Fm-3m Al(111) on Cmcm InPO4(011)
functional: ML-r2SCAN+rVV10 with HSE06 band edges
remark: this method failed a lab check
p-type Schottky barrier height: 3.6 eV

I4/mmm NbGa3(001) on Fm-3m ZrO2(111), fit 2
functional: ML-r2SCAN+rVV10 with HSE06 band edges
remark: this method failed a lab check
p-type Schottky barrier height: 3.8 eV

orthorhombic Co$_2$Si(101)/orthorhombic GeSe(100) contact
functional: ML-r2SCAN+rVV10 with HSE06 band edges
remark: this method failed a lab check
p-type Schottky barrier height: 0.8 eV

rhombohedral Y$_2$C(10$\bar{1}$4)/trigonal SiO$_2$(01$\bar{1}$1) contact
functional: ML-r2SCAN+rVV10 with HSE06 band edges
remark: this method failed a lab check
p-type Schottky barrier height: 5.9 eV